Estimates, from a fitted model

For each compound: ML-estimated low-frequency dielectric constant; ML-estimated linear coefficient of thermal expansion [ppm/°C]; ML-estimated fundamental band gap [electronvolts]; ML-estimated atomic volume [Å³]
O8Pd2Te3: 9.2, 12.9, 2.1, 15.36
K2MnCr2O8·2H2O: 7.0, 21.1, 1.7, 12.49
CdGa4O7: 9.7, 4.6, 4.2, 12.83
O7PSr2V (Cm): 9.0, 8.6, 3.4, 14.04
PrTa7O19: 43.4, 5.0, 4.2, 12.38
Sr2SiH2O5: 8.4, 12.9, 6.4, 12.47
CN2Nd2O2: 12.2, 8.3, 4.2, 15.50
CaIrO6Te: 10.3, 8.5, 1.1, 12.86